Machine-learning estimates, not calculations

| crystal | symmetry | case | theory | result |
|---|---|---|---|---|
| 4H-SiC | P63mc | K_Si-N_C complex | ML-predicted HSE06 | binding energy, neutral complex from neutral partners 4.18 eV |
| baddeleyite-type HfO2 | - | nearest-neighbor pair of tantalum replacing a hafnium atom and silicon in place of one oxygen atom | ML-HSE06 | complex binding energy for total charge 0 1.01 eV |
| wurtzite GaN | P63mc | nearest-neighbor pair of Mo at a Ga site and substitutional Fe on the Ga sublattice | ML-HSE06 | equilibrium binding energy at the valence band's top -0.05 eV |